Properties predicted by machine learning for materials that may not exist (not calculations)

- orthorhombic GaCo2LaN [Cmcm]: ML-OFR2 E_f -0.61 eV per atom
- orthorhombic SnAc2S5 [Pbam], (0 1 0) facet: ML-r²SCAN+rVV10 specific surface energy 0.76 J m⁻²